ML-r2SCAN shifted to the HSE06 gap with spin–orbit coupling gives Br8 Fr2 K3 Y1 in I-42d a Abbe number of 32.7. ML-r2SCAN+rVV10 predicts that TlHgSnBr5 in C2/c has a predicted least direct gap of 1.92 eV.